Neural-network predictions for possibly hypothetical materials (not simulated directly):

Calculations on TaMnAl in Imma, no. 74 with ML-r2SCAN yield a states at the Fermi level of 0.317 per eV per atom.